Compound & Space group & Case & Method & Result \\
\hline
SnTaO$_3$ & C2, monoclinic & - & ML-DFT-r2SCAN & Drude plasma frequency 3.50 eV \\
Y$_4$N$_2$O$_3$ & P2$_1$/c, monoclinic & (001) face, from the bulk band edges & ML-DFT-HSE06 & IP 4.96 eV \\